Estimates, from a fitted model

For each compound: ML-estimated band gap energy [eV]; ML-estimated Debye temperature [K]; ML-estimated thermal conductivity κ [W/(m K)]; ML-estimated static dielectric constant
AgAlBa₂Te₄ is 1.74, 173, 0.68, 12
SrS0.4Se0.6 is 3.88, 282, 5.5, 10
K₀.₈₅Ag₀.₁₅BiSe₂ is 0.81, 180, 0.58, 52
YAgW₂O₈ is 3.49, 312, 1.9, 14
Sm0.98Ho0.02IrO3 is 1.59, 361, 4.6, 14
Nd₀.₃Pr₀.₇Tl₂P₂O₇ is 4.03, 269, 1.0, 15
YbCrTe₀.₉₉C₀.₀₁O₆ is 2.78, 443, 5.4, 14
Bi4Cl2O5 is 2.82, 194, 1.1, 26
BiMnTaO₅ is 2.35, 340, 1.6, 31
Bi₂ZnSe₄ (R3̄m, No. 166) is 0.74, 178, 0.79, 56
Zn1.07Co0.03Ga1.8Ge0.1O4 (Fd-3m) is 4.15, 550, 6.8, 10
Y₀.₀₅Gd₀.₉₅CuB₅O₁₀ is 3.68, 672, 5.6, 7.8
Rb₄GeSe₄ is 2.39, 144, 0.64, 7.3
Rb₂LiYCl₆ is 7.24, 216, 0.9, 8
K2SI6 is 1.56, 118, 0.61, 10
Cs₀.₈K₁.₂ZrCl₆ is 4.54, 169, 0.73, 7.4
MnFe₂NiO₆ is 1.43, 563, 6.0, 18
TeH₉C₃Se₂Cl₅ is 3.00, 177, 1.3, 5.0
Cu0.95Ba0.05O (C2/c) is 1.20, 353, 4.3, 12
SbRuO₄ is 1.30, 536, 15, 14
Co₂PdTa₄S₁₂ is 0.46, 256, 3.5, 23
HgBiSe2I is 1.43, 131, 0.42, 36
Sn₀.₇Ti₀.₃O₂ is 3.51, 605, 20, 21
Cu0.04B0.96Cl3 (P63/m) is 3.69, 162, 2.1, 3.3
PrCr₀.₈Fe₀.₂O₃ (Pnma, No. 62) is 2.29, 511, 3.8, 22
NbAgS₂O₇ is 3.01, 326, 1.4, 16
Al₀.₁₁Ga₀.₈₉N is 3.58, 639, 31, 10
Cu₁.₉₂O₀.₉K₀.₀₁₈N₀.₁₆₂ is 2.35, 218, 2.2, 8
NiIn₂Te₄ is 0.61, 167, 1.4, 17
NaCu₃FeS₄ is 0.94, 264, 2.3, 12
SnAg(VSe₃)₂ is 0.41, 197, 0.9, 18
Ga0.92Al0.08Cl3 is 5.62, 150, 1.5, 4.2